These calculated values have been blurred a little, so none is exact

We ran approximate HSE06 on the Si–vacancy complex (Si_{Hf}–V_{Hf}) in hafnon (hafnium silicate) and found that its pairing energy for (Si_{Hf}-V_{Hf})^{×} from Si_{Hf}^{×} + V_{Hf}^{×} (energy released on pairing) is 1.89 eV.

When the Ca–Cu complex (Ca_{Hf}–Cu_{i}) in monoclinic hafnia is calculated with approximate HSE06, the (3-/1-) thermodynamic transition level above the valence band edge is 5.35 eV.